ML estimates for real and hypothetical materials (not calculations)

* MgGa₂GeN₄ in I4̄2m, tetragonal, O dopant on a N site, under the most favorable growth conditions for the defect: ML-r2SCAN with HSE06 band edges (remark: further charges may be stable) formation energy with Fermi level in mid gap 0.88 eV
* Mg2GeO4 in Fd-3m, N on O's site, in the growth that favours it most: ML-r2SCAN with HSE06 band edges (remark: further charges may be stable) formation energy with Fermi level in mid gap 3.25 eV
* LiAlSi₂O₆ in C2/c, monoclinic, P dopant on an O site, under the most favorable growth conditions for the defect: ML-r2SCAN with HSE06 band edges (remark: further charges may be stable) formation energy with Fermi level in mid gap 3.82 eV
* La3Cu3Sn5Se8 in I213, Cu on Sn's site, in the growth that favours it most: ML-r2SCAN with HSE06 band edges (remark: further charges may be stable) formation energy with Fermi level in mid gap 0.69 eV
* Ca5Bi3F in I4/mcm, La on Ca's site, in the growth that favours it most: ML-r2SCAN+rVV10 with HSE06 band edges (remark: further charges may be stable) formation energy with Fermi level in mid gap 0.14 eV
* Fe2O3 in Pna21, interstitial H, in the growth that favours it most: ML-r2SCAN with HSE06 band edges (remark: further charges may be stable) formation energy with Fermi level in mid gap 0.37 eV
* Be₄Te₃S in P4̄m2, tetragonal, F dopant on a Te site, under the most favorable growth conditions for the defect: ML-r2SCAN with HSE06 band edges (remark: further charges may be stable) formation energy with Fermi level in mid gap 2.23 eV
* InGaP₂ in I4̄2d, tetragonal, O dopant on a P site, under the most favorable growth conditions for the defect: ML-r2SCAN with HSE06 band edges (remark: further charges may be stable) formation energy with Fermi level in mid gap 1.83 eV